# Surrogate-model predictions for possibly hypothetical materials (not calculations)

Calculations on Ag₂NiY₃(103) (space group P4/mmm, #123) with ML-DFT (r2SCAN) yield a surface energy γ of 1.08 J m⁻².
Calculations on HfSnTe₃(213̄1) (space group P3̄1m, #162) with ML-r2SCAN+rVV10 yield a work function φ of 4.68 eV.
Calculations on a-P₁₆Te₅₄Zn₃₀ with ML-r2SCAN with HSE06's shift (remark: a learned potential made the glass; this method failed a lab check) yield a predicted Tauc band gap of 0.96 eV.
With ML-r2SCAN+rVV10, we obtain for Sb₄P₆S₁₈(001) (space group P2₁/c, #14) (from the bulk band edges) an ionization potential (IP) of 6.29 eV.
Calculations on AlBa₃Cl₃F₆(303̄1) (space group P6₃/m, #176) (from the bulk band edges) with ML-hybrid DFT (HSE06) yield an ionization potential (IP) of 7.94 eV.
Calculations on P21/c La2SiO5(10-1) on F-43m ZnSe(110) with ML-r2SCAN+rVV10 with HSE06 band edges yield a band offset VBM(La₂SiO₅) − VBM(ZnSe) of -2.00 eV.
Calculations on P2/c ScNbO4(010) on I41/a HfGeO4(001) with ML-r2SCAN+rVV10 (remark: this method failed a lab check) yield a separation work of 2.29 J m⁻².
Calculations on HfSrTeO₆ (space group P3̄1c, #163) with ML-DFT (r2SCAN) yield a bulk modulus B of 97 GPa.
With ML-r2SCAN with HSE06 band edges, we obtain for a HfCo₂ contact to AlSb(001) (remark: this method failed a lab check) an electron injection barrier of 0.98 eV.
Calculations on Nb₂CoMg₂O₈ (space group Ima2, #46) with ML-hybrid DFT (HSE06) yield a predicted bandgap energy of 3.58 eV.
With ML-DFT (r2SCAN), we obtain for crystalline MoOs on amorphous ZrO2 (remark: a learned potential made the glass; this method failed a lab check) an EWF of 4.21 eV.
Calculations on K2Au (space group P63/mmc) with ML-hybrid DFT (HSE06) yield a predicted bandgap energy of 0.00 eV.